| compound | symmetry | case | theory | remark | result |
|---|---|---|---|---|---|
| In₂Ti₃S₈ | C2/m | (3 1 1̄) face | ML-r²SCAN | - | E_vac − EF 5.15 eV |
| Na3GdBr6 | C2 | (001) surface | ML-r2SCAN+rVV10 | - | surface energy γ 0.21 J m⁻² |
| NaH₄IO₆·H₂O | P1̄ | - | ML-r2SCAN+rVV10 | without LO-TO splitting | highest optical phonon frequency at Γ 3637 cm-1 |
| Ba₃Lu₄O₉ | R32 | (011̄2) face | an ML model of the study of adsorption in HSE06+D4 (starting from r2SCAN's structures) | - | adsorption energy of sulfur from HSE06 with the D4 dispersion correction -0.47 eV |
| HfUPt₂ | P2₁ | - | ML-r²SCAN | - | ωp 1.84 eV |
| Sc₃Si₅ in contact with InAlAs₂(110) | - | - | ML-r²SCAN | - | interface energy per unit area 0.26 J m⁻² |
| CaHfO3/Sr0.5Pb0.5Hf0.5Ti0.5O3 on KTaO3(001) | - | - | an ML model of a dielectric-dependent hybrid with spin–orbit coupling | this method failed a lab check | valence band offset of the first layer with respect to the second layer -1.33 eV |
| amorphous Bi69Pb22Zn9 oxide | - | - | ML-r2SCAN with HSE06's shift | a learned potential made the glass; this method failed a lab check | estimated band gap energy by the Tauc method 2.89 eV |
| Na₃P(0001) with a Pt(111) overlayer | - | - | ML-r2SCAN+rVV10 with HSE06 band edges | this method failed a lab check | Ec − EF at the interface -0.03 eV |
| Cr5S6 | P-31c | - | ML-r²SCAN | - | bulk elastic modulus 79 GPa |
| Ti₃In | I4̄ | - | ML-r²SCAN | - | ωp 1.25 eV |
| WTe₂ (tungsten ditelluride) | P6₃/mmc | Nb substituting for W (Nb_W) | ML-r2SCAN+rVV10 with HSE06 band edges | further charges may be stable | (-/0) acceptor level above the valence band 0.14 eV |
| Zn₄NiRh₅W₂ | P2₁/m | - | ML-r²SCAN | - | ΔEf -0.30 eV per atom |
| GeAlSnAs3 | Pbam | - | ML-HSE | - | estimated band-gap energy 0.89 eV |
| SrTiO₃/Ca₀.₅Pb₀.₅HfO₃ heterojunction, coherently strained to (001)-oriented KTa₀.₂₅Nb₀.₇₅O₃ | - | - | an ML model of a dielectric-dependent hybrid with spin–orbit coupling | this method failed a lab check | valence band offset of the first layer with respect to the second layer -0.79 eV |
| CaSi₂ (calcium disilicide) | P4₃32 | (1 0 0) face | ML-r²SCAN | - | E_vac − EF 3.70 eV |
| Sb(P3)Cl4 | P21/c | - | ML-DD-r2SCANH with spin-orbit coupling | - | estimated band-gap energy 3.81 eV |
| KCaBr₂Cl | Cmcm | - | ML-r2SCAN+rVV10 | - | conduction-band effective mass 0.66 m_0 |
| a-SiO₂ covered by WLu | - | - | ML-r²SCAN | a learned potential made the glass; this method failed a lab check | Φm,eff 3.33 eV |
| LiBaBS3 | P21/c | F on S's site | an ML model of the study of a defect (r2SCAN, against HSE06's band edges) | further charges may be stable | defect formation energy for a midgap Fermi level, minimized over the allowed atomic chemical potentials 1.24 eV |
| Ir₂CuIn₃ | Cmmm | neutral vacancy on the Cu sublattice (V_Cu), in the copper-rich limit | ML-r²SCAN | - | defect formation enthalpy ΔHf 0.01 eV |
| G-phase Ti₆Ni₁₆Si₇ | - | (1 0 0) face | ML-r²SCAN | - | E_vac − EF 4.69 eV |
| Ni(111)/Bi₂O₃(1̄01) | - | - | ML-r2SCAN+rVV10 | this method failed a lab check | interface separation energy 1.11 J m⁻² |
| In₀.₅Ga₀.₅P/GaAs₀.₇₅Sb₀.₂₅ heterojunction, coherently strained to (001)-oriented GaAs | - | - | ML-HSE06 with spin–orbit coupling | this method failed a lab check | conduction band offset of the second layer with respect to the first layer -0.14 eV |
| amorphous Y50Zr30Al20 oxide | - | - | ML-r2SCAN+rVV10 | a learned potential made the glass | modulus of elasticity 126 GPa |
| Sr3GeAs4 | Pnma | - | ML-r2SCAN+rVV10 | - | bulk elastic modulus 44.1 GPa |
| Cd₀.₁₂₅Zn₀.₈₇₅S₀.₅Te₀.₅/ZnS₀.₆₈₇₅Se₀.₀₆₂₅Te₀.₂₅ heterojunction, coherently strained to (001)-oriented ZnSe | - | - | ML-HSE06 with spin–orbit coupling | this method failed a lab check | valence band offset of the first layer with respect to the second layer 0.35 eV |
| Co₃Cu₂Sn₂Te₁₈Pd₉ | Cmcm | (1 5 0) face | ML-RPBE | - | RPBE adsorption energy of H 0.09 eV |
| GaP₀.₂₅Sb₀.₇₅/In₀.₆₂₅Ga₀.₃₇₅As heterojunction, coherently strained to (001)-oriented InP | - | - | ML-HSE06 with spin–orbit coupling | this method failed a lab check | conduction band offset of the second layer with respect to the first layer -0.80 eV |
| La7ZnAs7P7Ir2Rh15 | P4/nmm | - | ML-r²SCAN | - | shear modulus 67 GPa |
| Li₅La₂TaSiO₉ | P2₁ | - | ML-r²SCAN | - | electronic part of the relative permittivity (εel) 4.62 |
| Er₂LiGa₃ | P3m1 | - | ML-r²SCAN | - | ΔEf -0.66 eV per atom |